Surrogate-model predictions

{"formula": "antiperovskite Ti3AlC(100)/half-Heusler LiAlGe(110) interface", "xc": "estimated r2SCAN+rVV10", "remark": "this method failed a lab check: work of separation", "ideal work of separation (W_sep) [J m-2]": 2.33}
{"formula": "cubic YZn(100)/cubic TbHg(111) interface", "xc": "estimated r2SCAN+rVV10", "ideal work of separation (W_sep) [J m-2]": 2.46}
{"formula": "monoclinic NbSe3(001)/tetragonal Mo5Si3(110) interface", "xc": "estimated r2SCAN+rVV10", "ideal work of separation (W_sep) [J m-2]": 2.31}
{"formula": "trigonal SrMg2As2(0001)/cubic AlP(111)B interface", "xc": "estimated r2SCAN+rVV10", "ideal work of separation (W_sep) [J m-2]": 0.69}